ML-r²SCAN predicts that Zn3SnGe3PdC4 (Ima2, #46) has an electrical resistivity at 300 K of 27.7 μΩ-cm.
ML-HSE06 predicts that the (100) surface of Ba7Hf4O13(O2)2 (P21/c) (from the bulk band edges) has a VBM depth below vacuum of 4.60 eV.
ML-r²SCAN+rVV10 gives BiYK2Se6 (P-1, #2) a predicted Eg of 1.09 eV.
ML-r²SCAN with HSE06's shift gives amorphous aluminum hafnium zirconium tantalum oxide (Hf/(Al+Hf+Zr+Ta) = 0.18, Zr/(Al+Hf+Zr+Ta) = 0.1, Ta/(Al+Hf+Zr+Ta) = 0.02) (remark: a learned potential made the glass; this method failed a lab check) a predicted Tauc gap of 5.53 eV.
ML-r²SCAN gives V14ZrSi7O5 (P3, #143) an electrical resistivity at 300 K of 95 μΩ-cm.
ML-r²SCAN predicts that Au6K4S5 (P-62c, #190) has an ε(0) of 8.3.
ML-r²SCAN+rVV10 gives PdTl2I2Cl2 (Pmm2, #25) a formation energy per atom of -0.74 eV/atom.
ML-r²SCAN+rVV10 gives CrBN2 (R-3c, #167) an incompressibility of 276 GPa.
ML-HSE06 gives CaHgTi2O6 (Pmc21) (remark: without LO-TO splitting) a highest-frequency Γ mode without LO–TO splitting of 832 cm⁻¹.
ML-r²SCAN+rVV10 gives the (010) surface of InHf2As (Pmm2) a surface energy γ of 1.41 J/m².
ML-r²SCAN and HSE06 predicts that KCeON (R3m) has an ε(0) of 21.7.
ML-r²SCAN+rVV10 gives monolayer PdSe2 on NiSi2(111) a work of separation without relaxation of 1.84 J/m².
ML-rev-vdW-DF2 predicts that MgYLaO4 (Cmcm, #63) has a predicted Eg of 2.78 eV.
ML-HSE06 gives a-S-Ge-Te-Sb (38 at.% Ge, 12 at.% Te and 8 at.% Sb, balance S) (remark: a learned potential made the glass) a predicted E_gap (excl. tail states) of 1.89 eV.
ML-r²SCAN gives the (103) surface of SrIn5Al2 (Immm) a WF of 3.92 eV.
ML-r²SCAN+rVV10 predicts that P63/mmc Mg(0001) on R-3m BaSiF6(11-20) (remark: this method failed a lab check) has a W_sep of 0.23 J/m².
ML-r²SCAN+D4 gives the (21-1) face of Ag18SrBa2O12 (P1, #1) a surface energy γ of 0.80 J/m².
ML-r²SCAN gives V on an AlGaN2 (0001) substrate a γ_int of -0.76 J/m².
ML-r²SCAN+U predicts that Cu2MnSF8 (P2_1, #4) has a me* of 8.8 m₀.
an ML model of the study of adsorption in HSE06+D4 (starting from r²SCAN's structures) gives the (12-1) surface of Ca2LaFe2ScO8 (Pm) an OH adsorption energy (HSE06+D4) of 0.05 eV.
ML-r²SCAN+rVV10 predicts that MnMg4Se5 (Cm, #8) (remark: without LO-TO splitting) has a highest-frequency Γ mode without LO–TO splitting of 307 cm⁻¹.
ML-r²SCAN+rVV10 with HSE06 band edges predicts that Sb on Te's site in Cu2CdGeTeSe3 (Cm) (in the growth that favours it most) (remark: further charges may be stable) has a defect formation energy E^f for a mid-gap Fermi level of 1.01 eV.
ML-r²SCAN, quasi-harmonic to first order predicts that CuO2 (Pnnm, #58) has an average linear CTE at 300 K (r2SCAN) of 11.4 10⁻⁶/K.
ML-r²SCAN on a learned potential's paths gives Ge migration by the interstitial mechanism in BaNi4Ge12 (Im-3) (path: the easiest) an Em of 0.33 eV.
ML-r²SCAN+rVV10 predicts that amorphous silicon titanium aluminum oxide (Ti/(Si+Ti+Al) = 0.29, Al/(Si+Ti+Al) = 0.08) (remark: a learned potential made the glass) has a material density of 2.58 g/cc.
ML-r²SCAN predicts that the neutral V_O defect in CrO3 (P4/nmm, #129) (O-rich limit) has an E_form of 0.69 eV.
ML-r²SCAN with HSE06 band edges gives Lu5Si3 on a c-BN (001) substrate (remark: this method failed a lab check) an electron barrier height of 3.21 eV.
ML-r²SCAN gives LaBi3S8 (I-4m2) a high-frequency dielectric constant of 9.8.
ML-r²SCAN predicts that ZrSc2O5 (P31m, #157) has an incompressibility of 174 GPa.
ML-r²SCAN gives ZnSrNa2As2 (Pmc2_1, #26) a formation energy per atom of -0.80 eV/atom.
ML-r²SCAN predicts that amorphous Co-Nb alloy (9 at.% Nb, balance Co) (remark: a learned potential made the glass; the modulus is about 15% above a fully relaxed glass's) has a modulus of elasticity of 161 GPa.
ML-r²SCANh predicts that Mg3ZnSn3As6Se (R3) has a predicted Eg of 1.39 eV.